Estimates, from a fitted model

For each compound: ML-estimated band gap [eV]; ML-estimated static dielectric constant; ML-estimated thermal conductivity λ [W/(m K)]; ML-estimated shear modulus [GPa]; ML-estimated formation energy [eV per atom]
Nd4S3N4, 1.60 19.9 3.8 50.0 -1.76
TlBi0.71Sb0.29Te2, 0.09 218 0.79 20.2 -0.25
CaMg2Si2NiO8, 4.86 7.9 2.8 61 -2.96
MnTaSO7, 3.00 13.2 2.5 40.6 -2.20
orthorhombic Ag2CsCl3 (Pnma), 4.06 7.5 0.18 5.5 -1.19
Zn0.08Be0.92P2N4, 5.19 8.0 22 116 -0.81
In12TbSi3Se10, 1.20 20.2 0.74 18.1 -0.58
TbGa3S6, 2.73 13.2 1.2 27.2 -1.31
As2Te2.2S0.8, 0.90 177 0.9 19.0 -0.09
NaNb0.97Ta0.03O3, 3.44 50 2.8 54 -2.71
Rb4Hf3Se14, 1.92 11.4 0.9 12.2 -1.12
Be0.95Mg0.05Se, 3.99 7.5 31 48.7 -0.95
Cu3TaSeS3, 2.63 6.4 2.9 24.7 -0.69
CrSnBO4, 2.22 14.7 3.6 54 -2.20
Te7Ag2Ga4, 1.17 11.7 1.5 18.9 -0.37
Cs2PtBr1.2I4.8, 1.32 7.6 0.49 6.5 -0.98